A fitted model's guesses for possibly hypothetical materials.

[ML-r2SCAN, quasi-harmonic to first order] ZnCd3Ru3Se4S6 (Pmc21): r²SCAN orientation-averaged coefficient of linear thermal expansion at room temperature = 6.7 ×10⁻⁶ K⁻¹
[ML-r2SCAN, quasi-harmonic to first order] Hf8Ta6Nb4Ge3C12 (P2): r²SCAN orientation-averaged coefficient of linear thermal expansion at room temperature = 5.6 ×10⁻⁶ K⁻¹
[ML-r2SCAN meta-GGA] Li3O (P-31c): mean linear CTE at room temperature = 27.9 ×10⁻⁶ K⁻¹
[ML-r2SCAN, quasi-harmonic to first order] AgTe2 (Pa-3): r²SCAN orientation-averaged coefficient of linear thermal expansion at room temperature = 17.6 ×10⁻⁶ K⁻¹
[ML-r2SCAN, quasi-harmonic to first order] Cu5ZnSb (P4/mmm): r²SCAN orientation-averaged coefficient of linear thermal expansion at room temperature = 18.9 ×10⁻⁶ K⁻¹
[ML-r2SCAN meta-GGA] Zr5Sn3B (P63/mcm): mean linear CTE at room temperature = 8.2 ×10⁻⁶ K⁻¹
[ML-r2SCAN meta-GGA] TiGe3O8 (Immm): mean linear CTE at room temperature = 5.7 ×10⁻⁶ K⁻¹
[ML-r2SCAN meta-GGA] WMo2N6 (P63/mmc): mean linear CTE at room temperature = 3.2 ×10⁻⁶ K⁻¹
[ML-r2SCAN, quasi-harmonic to first order] Si7Sn7Ge2C16 (I41/amd): r²SCAN orientation-averaged coefficient of linear thermal expansion at room temperature = 3.9 ×10⁻⁶ K⁻¹
[ML-r2SCAN, quasi-harmonic to first order] Ca2CdO3 (Fddd): r²SCAN orientation-averaged coefficient of linear thermal expansion at room temperature = 11.9 ×10⁻⁶ K⁻¹
[ML-r2SCAN+rVV10, quasi-harmonic to first order] Ca6BeSi5P10 (I-42d): r²SCAN orientation-averaged coefficient of linear thermal expansion at room temperature = 11.3 ×10⁻⁶ K⁻¹
[ML-r2SCAN, quasi-harmonic to first order] zinc cobaltite (ZnCo2O4) (P2/m): r²SCAN orientation-averaged coefficient of linear thermal expansion at room temperature = 10.1 ×10⁻⁶ K⁻¹